Pr₃PdPt₂Zn₂In (Amm2, #38) by ML-r²SCAN -> Drude plasma frequency 3.5 eV
CuAl₂S₄ (I-42m, #121) by ML-HSE06 -> predicted VBM–CBM gap 0.0 eV
TaC (100)–ML WSi₂N₄ interface by ML-r2SCAN+rVV10 with HSE06 band edges (remark: this method failed a lab check) -> Schottky barrier to the conduction band 0.4 eV
V3Au on amorphous SiO2 by ML-r²SCAN (remark: a learned potential made the glass; this method failed a lab check) -> effective work function 4.2 eV
La4GeSb (P21/m) by ML-r²SCAN -> bulk elastic modulus 44 GPa
Gd₃CuSnS₇ (P6₃, #173), temp. 300 K by ML-r²SCAN -> isotopically pure κ_ph 1.3 W m⁻¹ K⁻¹
MgBeZn4WO9 (Pa-3) by ML-r²SCAN (remark: without LO-TO splitting) -> highest Γ-point phonon frequency 845 cm⁻¹
CoAs₄O₇ (Cmcm, #63) by ML-r2SCAN+U (remark: without LO-TO splitting) -> highest Γ-point phonon frequency 854 cm⁻¹
amorphous Sb17Te66Se17 by ML-r2SCAN+rVV10 (remark: a learned potential made the glass) -> ρ 5.7 g/cc
Sn₂PoO₆ (Cmc2₁, #36) by ML-HSE06 -> ε(0) 24
non-crystalline InTiCaZnOx (In:Ti:Ca:Zn = 47:29:15:9) by ML-r2SCAN+rVV10 (remark: a learned potential made the glass) -> ρ 5.4 g/cc
Mg₃HfCo₈ (P3m1, #156) by ML-r²SCAN -> ΔH_f -0.1 eV per atom
Na₂CuTiO₄ (C2/c, #15) by ML-r2SCAN+U -> bulk elastic modulus 114 GPa
Be₂H₂Se (I-42d, #122), (112) facet by ML-r2SCAN+rVV10 -> γ_surf 0.6 J/m^2
Ag (100) on top of La₂Zr₂O₇ (110) by ML-r2SCAN+rVV10 with HSE06 band edges (remark: this method failed a lab check) -> Schottky barrier to the conduction band 2.1 eV
non-crystalline tungsten yttrium germanium oxide (Y/(W+Y+Ge) = 0.14, Ge/(W+Y+Ge) = 0.09) by ML-r2SCAN+rVV10 (remark: a learned potential made the glass) -> E 40 GPa